Machine-learning estimates for real and hypothetical materials.

Calculations on Gd2TeVO6 in R3 with ML-r2SCAN+U yield a modulus of elasticity in shear of 41 GPa.

With ML-r²SCAN, we obtain for ordered Ti2Sn0.5Ge0.5C in P-6m2, #187 a modulus of elasticity in shear of 106 GPa.

With ML-r²SCAN, we obtain for AgBi7I7N3O39 in C2/c, #15 a modulus of elasticity in shear of 26 GPa.

With ML-r²SCAN, we obtain for copper metastannate (CuSnO3) in R-3, #148 a modulus of elasticity in shear of 44 GPa.

Calculations on CaPt6In4 in P-6m2, #187 with ML-r²SCAN yield a modulus of elasticity in shear of 32 GPa.

With ML-r2SCAN+rVV10, we obtain for SrZnOSe in Cmcm, #63 a modulus of elasticity in shear of 37 GPa.

With ML-r²SCAN, we obtain for Ti5W3C8 in R-3m, #166 a modulus of elasticity in shear of 226 GPa.

With ML-r²SCAN, we obtain for SmNi4Zn8 in I4/mmm, #139 a modulus of elasticity in shear of 48 GPa.

With ML-r²SCAN, we obtain for Tl4Al2O9 in P2_1/c, #14 a modulus of elasticity in shear of 45 GPa.

Calculations on Mn5CrO10 in R-3c, #167 with ML-r2SCAN+U yield a modulus of elasticity in shear of 84 GPa.

Calculations on RbLi2TiF7 in P2_1/m, #11 with ML-r²SCAN yield a modulus of elasticity in shear of 16 GPa.

Calculations on CoGaPt in Pnma with ML-r²SCAN yield a modulus of elasticity in shear of 53 GPa.

With ML-r2SCAN+rVV10, we obtain for Au2Pt4Te11 in P-3m1 a modulus of elasticity in shear of 26 GPa.

With ML-r²SCAN, we obtain for Li4ZnZr3N6 in Cm a modulus of elasticity in shear of 109 GPa.

With ML-r²SCAN, we obtain for MnAlO3 in Cc a modulus of elasticity in shear of 89 GPa.

Calculations on Ca4YTe5 in I4/mmm, #139 with ML-r2SCAN+rVV10 yield a modulus of elasticity in shear of 29 GPa.

With ML-r2SCAN+rVV10, we obtain for Y2Mg3Ni2Sb5 in P4mm a modulus of elasticity in shear of 31 GPa.

Calculations on SrCa2Zn2 in P4/mbm with ML-r²SCAN yield a modulus of elasticity in shear of 12 GPa.

With ML-r²SCAN, we obtain for LaPd12Pt8Se3 in P6/mmm a modulus of elasticity in shear of 40 GPa.

Calculations on In2MoO6 in P321 with ML-r²SCAN yield a modulus of elasticity in shear of 58 GPa.

Calculations on LaRhGe in P4/nmm, #129 with ML-r²SCAN yield a modulus of elasticity in shear of 36 GPa.

With ML-r²SCAN, we obtain for Na2CdGe in F-43m, #216 a modulus of elasticity in shear of 22 GPa.

With ML-r²SCAN, we obtain for ZnPd2Zr3Ta2O16 in P-1, #2 a modulus of elasticity in shear of 83 GPa.

Calculations on La2IrTe in R-3m with ML-r2SCAN+rVV10 yield a modulus of elasticity in shear of 29 GPa.